Properties predicted by machine learning (not first-principles results)

According to ML-r2SCAN on a learned potential's paths, Mg migration by the vacancy mechanism in Cd2MgO3 [Pmmn] (charge: 2, path: the easiest) has a migration barrier of 2.05 eV.